## non-crystalline 34.4ZnO–31.2SnO$_{2}$–30.2SiO$_{2}$–4.2Ga$_{2}$O$_{3}$ (mol%)
ML-r²SCAN+rVV10 results
remark: a learned potential made the glass
density: 4.86 g/cm³

## non-crystalline Fe$_{44}$B$_{46}$Ta$_{10}$
ML-r²SCAN results
remark: a learned potential made the glass
density: 8.46 g/cm³

## amorphous S39P61
ML-r²SCAN+rVV10 results
remark: a learned potential made the glass
density: 2.23 g/cm³

## non-crystalline 78.6Ga$_{2}$O$_{3}$–21.4SiO$_{2}$ (mol%)
ML-r²SCAN+rVV10 results
remark: a learned potential made the glass
density: 4.80 g/cm³

## non-crystalline 78HfO$_{2}$–15.2Ta$_{2}$O$_{5}$–6.7Al$_{2}$O$_{3}$ (mol%)
ML-r²SCAN+rVV10 results
remark: a learned potential made the glass
density: 8.58 g/cm³

## amorphous La95Co5 oxynitride with 13% N
ML-r²SCAN+rVV10 results
remark: a learned potential made the glass
density: 6.13 g/cm³

## non-crystalline W$_{41}$B$_{46}$Pd$_{13}$
ML-r²SCAN results
remark: a learned potential made the glass
density: 13.76 g/cm³

## non-crystalline 83.7WO$_{3}$–14.3ZrO$_{2}$–2B$_{2}$O$_{3}$ (mol%)
ML-r²SCAN+rVV10 results
remark: a learned potential made the glass
density: 5.26 g/cm³

## non-crystalline 69Ta$_{2}$O$_{5}$–18B$_{2}$O$_{3}$–13Al$_{2}$O$_{3}$ (mol%)
ML-r²SCAN+rVV10 results
remark: a learned potential made the glass
density: 6.32 g/cm³

## non-crystalline 77.3MgO–10.5Ga$_{2}$O$_{3}$–12.2GeO$_{2}$ (mol%)
ML-r²SCAN+rVV10 results
remark: a learned potential made the glass
density: 3.74 g/cm³

## amorphous In56Mg21Sn18Mo5 oxide
ML-r²SCAN+rVV10 results
remark: a learned potential made the glass
density: 6.23 g/cm³

## amorphous Al60Sc26Nb14 oxide
ML-r²SCAN+rVV10 results
remark: a learned potential made the glass
density: 3.68 g/cm³

## a-Fe$_{76}$Co$_{9}$Nb$_{15}$
ML-r²SCAN results
remark: a learned potential made the glass
density: 8.00 g/cm³

## non-crystalline 36Y$_{2}$O$_{3}$–27.9Bi$_{2}$O$_{3}$–16.2La$_{2}$O$_{3}$–19.8TiO$_{2}$ (mol%)
ML-r²SCAN+rVV10 results
remark: a learned potential made the glass
density: 6.46 g/cm³

## non-crystalline 81HfO$_{2}$–19SiO$_{2}$ (mol%)
ML-r²SCAN+rVV10 results
remark: a learned potential made the glass
density: 8.09 g/cm³

## non-crystalline Ge$_{42}$Te$_{11}$Se$_{47}$
ML-r²SCAN+rVV10 results
remark: a learned potential made the glass
density: 4.74 g/cm³

## non-crystalline Al$_{0.83}$Si$_{0.13}$Sc$_{0.04}$O$_{1.258}$N$_{0.205}$
ML-r²SCAN+rVV10 results
remark: a learned potential made the glass
density: 3.10 g/cm³

## amorphous Hf53Sr32Nb15 oxide
ML-r²SCAN+rVV10 results
remark: a learned potential made the glass
density: 6.94 g/cm³

## non-crystalline 60ZnO–28SnO$_{2}$–12HfO$_{2}$ (mol%)
ML-r²SCAN+rVV10 results
remark: a learned potential made the glass
density: 6.59 g/cm³

## non-crystalline 67.5TiO$_{2}$–32.5In$_{2}$O$_{3}$ (mol%)
ML-r²SCAN+rVV10 results
remark: a learned potential made the glass
density: 5.44 g/cm³

## non-crystalline 69.8HfO$_{2}$–26ZrO$_{2}$–4.2P$_{2}$O$_{5}$ (mol%)
ML-r²SCAN+rVV10 results
remark: a learned potential made the glass
density: 7.87 g/cm³

## a-Fe$_{58}$Al$_{17}$Co$_{21}$B$_{4}$
ML-r²SCAN results
remark: a learned potential made the glass
density: 6.98 g/cm³

## non-crystalline Ge$_{4}$Se$_{51}$Si$_{45}$
ML-r²SCAN+rVV10 results
remark: a learned potential made the glass
density: 3.27 g/cm³

## amorphous Te24As60S16
ML-r²SCAN+rVV10 results
remark: a learned potential made the glass
density: 4.68 g/cm³